Estimated by a model fitted to DFT

estimated HSE06 run on wurtzite AlN (P63mc), As on N's site next to Br on N's site (remark: shallow levels aren't counted) finished: E_c − ε(+3/+2) = 5.05 eV
ML-HSE06 run on β-silicon nitride, Hf incorporated on the Si sublattice complexed with Y incorporated on the Si sublattice finished: E_bind for neutral pair from neutral constituents (positive means attraction) = 0.24 eV
estimated HSE06 run on c-boron arsenide, Ca incorporated on the B sublattice complexed with Sn incorporated on the B sublattice (remark: shallow levels aren't counted) finished: E_c − ε(+2/+1) = 1.77 eV
estimated HSE06 run on zincblende gallium arsenide, F interstitial complexed with the F interstitial (remark: shallow levels aren't counted) finished: E_c − ε(0/-2) = 0.58 eV
estimated HSE06 run on α-Al2O3 (R-3c), interstitial O next to interstitial vanadium (V, which isn't a vacancy) (remark: shallow levels aren't counted) finished: ε(+2/+1) − E_v = 2.68 eV
surrogate r²SCAN run on ZrSiO4 (I41/amd), Ge migration by the interstitial mechanism, zircon-type, charge 0 finished: migration barrier = 0.62 eV
ML-HSE06 run on monoclinic ZrO2 (P21/c), Mg on Zr's site next to W on Zr's site (remark: shallow levels aren't counted) finished: ε(-1/-2) − E_v = 3.98 eV
surrogate HSE06 run on zincblende aluminum arsenide, Se incorporated on the As sublattice complexed with Ta incorporated on the Al sublattice (remark: shallow levels aren't counted) finished: ε(+1/0) − E_v = 2 eV